At the ML-r²SCAN level, TaV6Mo5 in No. 71 shows a volume-specific absorption cross-section σ_abs/V of a small sphere in H₂O (400–700 nm) of 10.2 μm²/μm³.

At the ML-r²SCAN level, BaRhCa in No. 14 shows a volume-specific absorption cross-section σ_abs/V of a small sphere in H₂O (400–700 nm) of 21.2 μm²/μm³.